Machine-learning estimates, not calculations

When P4/mbm Hf3Ge2(111) on Pm-3m LaSn3(110) is calculated with estimated r2SCAN+rVV10, the work of separation (WoS) is 2.4 J/m2.

When hexagonal Hf5Ge3(10-11) with a tetragonal TaAs(101) overlayer is calculated with estimated r2SCAN+rVV10, the work of separation (WoS) is 3 J/m2.

When cubic GaSb(110) with a hexagonal BaAgP(10-10) overlayer is calculated with estimated r2SCAN+rVV10, the work of separation (WoS) is 0.8 J/m2.

When AgMg(110)/AlN(11−20) is calculated with estimated r2SCAN+rVV10 (remark: this method failed its lab check), the interfacial cleavage energy is 1.3 J/m2.

When cubic RuSi(100) with a tetragonal AuBr(001) overlayer is calculated with estimated r2SCAN+rVV10, the work of separation (WoS) is 0.7 J/m2.

When monoclinic YNbO4(010) with a rhombohedral NaTmS2(0001) overlayer is calculated with estimated r2SCAN+rVV10, the work of separation (WoS) is 0.4 J/m2.

We ran estimated r2SCAN+rVV10 on cubic SrO(100) with a cubic ZnAl2O4(100) overlayer and found that its work of separation (WoS) is 1.3 J/m2.

When Im-3m Ir3Ge7(100) on P63/mmc BaAgP(10-10) is calculated with estimated r2SCAN+rVV10 (remark: this method failed a lab check: work of separation), the work of separation (WoS) is 1.4 J/m2.

When Cr(110)/MoN(10−11) is calculated with estimated r2SCAN+rVV10 (remark: this method has passed no lab check, and failed one on pairs that react), the interfacial cleavage energy is 4 J/m2.

We ran estimated r2SCAN+rVV10 on cubic Pt(111) with a hexagonal LaCu2(0001) overlayer and found that its work of separation (WoS) is 4 J/m2.

We ran estimated r2SCAN+rVV10 on Cmcm HfSi2(010) on P6/mmm CoSn(10-10) and found that its work of separation (WoS) is 3.3 J/m2.

When cubic ZnTe(111)B with a hexagonal Ti(0001) overlayer is calculated with estimated r2SCAN+rVV10 (remark: this method failed a lab check: work of separation), the work of separation (WoS) is 2.2 J/m2.

When trigonal La2O3(0001) with a cubic Rb2O(100) overlayer is calculated with estimated r2SCAN+rVV10, the work of separation (WoS) is 0.3 J/m2.

When tetragonal AgAlTe2(101) with a tetragonal Ta2Si(101) overlayer is calculated with estimated r2SCAN+rVV10 (remark: this method failed a lab check: work of separation), the work of separation (WoS) is 1.8 J/m2.

When rhombohedral BiFeO3(11-20) with a hexagonal PtSn(10-10) overlayer is calculated with estimated r2SCAN+rVV10 (remark: this method failed a lab check: work of separation), the work of separation (WoS) is 1.6 J/m2.

When P6/mmm ThIr5(0001) on R-3 In6WO12(0001) is calculated with estimated r2SCAN+rVV10 (remark: this method failed a lab check: work of separation), the work of separation (WoS) is 2.2 J/m2.

When monoclinic Ta2Te3(20-1) with a cubic VTc(110) overlayer is calculated with estimated r2SCAN+rVV10, the work of separation (WoS) is 1.7 J/m2.

We ran estimated r2SCAN+rVV10 on monoclinic InTaO4(110) with a hexagonal Mg(10-10) overlayer (remark: this method failed a lab check: work of separation) and found that its work of separation (WoS) is 2.1 J/m2.

We ran estimated r2SCAN+rVV10 on cubic Pt(100) with a hexagonal Sc5Ge3(10-10) overlayer and found that its work of separation (WoS) is 5.4 J/m2.

We ran estimated r2SCAN+rVV10 on cubic ScF3(110) with a rhombohedral MoS2(0001) overlayer and found that its work of separation (WoS) is 0.2 J/m2.

When orthorhombic NdBO3(100) with a trigonal AlPO4(0001) overlayer is calculated with estimated r2SCAN+rVV10, the work of separation (WoS) is 1.9 J/m2.

When cubic PaIr3(100) with a cubic SrPd2(100) overlayer is calculated with estimated r2SCAN+rVV10, the work of separation (WoS) is 3.3 J/m2.

When tetragonal YSi2(001) with a tetragonal V3B2(201) overlayer is calculated with estimated r2SCAN+rVV10, the work of separation (WoS) is 3.4 J/m2.

We ran estimated r2SCAN+rVV10 on cubic Au(110) with an orthorhombic TiB(001) overlayer and found that its work of separation (WoS) is 3.7 J/m2.

When cubic LaMg3(110) with a cubic ZrRh3(110) overlayer is calculated with estimated r2SCAN+rVV10, the work of separation (WoS) is 3.9 J/m2.

When cubic RbHgF3(100) with a cubic VIr3(111) overlayer is calculated with estimated r2SCAN+rVV10 (remark: this method failed a lab check: work of separation), the work of separation (WoS) is 2.1 J/m2.

We ran estimated r2SCAN+rVV10 on tetragonal BaCu2O2(101) with a hexagonal NbN(10-10) overlayer (remark: this method failed a lab check: work of separation) and found that its work of separation (WoS) is 0.9 J/m2.

We ran estimated r2SCAN+rVV10 on orthorhombic Co2Si(001) with a cubic LaSn3(100) overlayer and found that its work of separation (WoS) is 2.6 J/m2.

We ran estimated r2SCAN+rVV10 on hexagonal BaNiO3(10-10) with a rhombohedral KErS2(10-14) overlayer and found that its work of separation (WoS) is 0.6 J/m2.

When F-43m BeSe(110) on I41/amd HfSiO4(101) is calculated with estimated r2SCAN+rVV10, the work of separation (WoS) is 1 J/m2.

We ran estimated r2SCAN+rVV10 on hexagonal Cd(0001) with a hexagonal NiSb(0001) overlayer and found that its work of separation (WoS) is 2.2 J/m2.

When La(111) on Zr-ended ZrB2(0001) (aluminium diboride structure) is calculated with estimated r2SCAN+rVV10 (remark: this method has passed no lab check, and failed one on pairs that react), the interfacial cleavage energy is 2.7 J/m2.